{"formula": "NaAuI6 (sodium gold iodide)", "sg": "P-1, No. 2", "xc": "ML-r2SCAN+rVV10", "cohesive energy with spin-orbit coupling [eV/atom]": 1.90}
{"formula": "Ca2GeAs2", "sg": "Cmc21, No. 36", "xc": "ML-r2SCAN", "cohesive energy with spin-orbit coupling [eV/atom]": 3.72}
{"formula": "intermetallic CaMg6Ni6", "sg": "Immm, No. 71", "xc": "ML-r2SCAN", "cohesive energy with spin-orbit coupling [eV/atom]": 3.14}
{"formula": "RbLaAlTl4F12", "sg": "Pccn", "xc": "ML-r2SCAN", "cohesive energy with spin-orbit coupling [eV/atom]": 4.21}
{"formula": "YCo2N (yttrium cobalt nitride)", "sg": "I4/mmm, No. 139", "xc": "ML-r2SCAN", "cohesive energy with spin-orbit coupling [eV/atom]": 5.11}
{"formula": "ordered Na1.5Li0.5SmScTe4", "sg": "P1, No. 1", "xc": "ML-r2SCAN+rVV10", "cohesive energy with spin-orbit coupling [eV/atom]": 3.93}
{"formula": "K2Tl2O3", "sg": "C2/m", "xc": "ML-r2SCAN+rVV10", "cohesive energy with spin-orbit coupling [eV/atom]": 3.10}
{"formula": "Ca2ZrZnCoH12Ir", "sg": "P31m, No. 157", "xc": "ML-r2SCAN", "cohesive energy with spin-orbit coupling [eV/atom]": 3.27}
{"formula": "BaIn4SiBiAu8", "sg": "I4mm, No. 107", "xc": "ML-r2SCAN", "cohesive energy with spin-orbit coupling [eV/atom]": 3.35}
{"formula": "NaAuBr4 (sodium gold bromide)", "sg": "Cmcm, No. 63", "xc": "ML-r2SCAN+rVV10", "cohesive energy with spin-orbit coupling [eV/atom]": 2.41}
{"formula": "Rh2Pd3MgSb4 (rhodium palladium magnesium antimonide)", "sg": "P-4m2, No. 115", "xc": "ML-r2SCAN", "cohesive energy with spin-orbit coupling [eV/atom]": 3.92}
{"formula": "Y3Mg3PdAlS", "sg": "P-6", "xc": "ML-r2SCAN", "cohesive energy with spin-orbit coupling [eV/atom]": 3.94}